Estimates, from a fitted model

Each compound, then its ML-estimated band gap energy [eV]
KScS2O6 | 5.6
gallium gadolinium aluminum oxide Ga2GdAlO6 | 5.2
TaAg3S4 | 2.6
SrNiSO | 1.0
Bi0.46Sb1.54Se2.61S0.39 | 1.0
CsEr0.3Y0.7ZnSe3 | 2.5
Li6Al6Ge4TeSe18 | 2.4
BiOBr0.24I0.76 | 1.7
barium indium selenide Ba2InSe4 | 2.0
Ca0.8Sr0.2NbNO2 | 2.2
sodium lanthanum cobalt oxide Na3La9Co8O27 | 1.4
Cs0.94K0.06HgSbSe3 [Cmcm] | 1.7
potassium lithium cadmium oxide K5Li3CdO5 | 3.3
GeS0.88Te1.12 | 1.4
LiRe0.97Mn0.03O4 | 3.7
zinc iridium nitride Zn3IrN3 | 1.0
Zn(PO2)2 [#135] | 5.2
zinc cadmium phosphide Zn1.97Cd1.03P2 | 1.1
KTaCr2PbS7 | 1.0
sodium indium tin sulfide Na2In2SnS6 | 2.6
Si2.85Sn0.15F8 | 7.0
Na3NdSb2 | 0.75
ScGe2Cl11 | 4.3
lithium potassium tin oxide Li1.9K0.1SnO3 | 4.8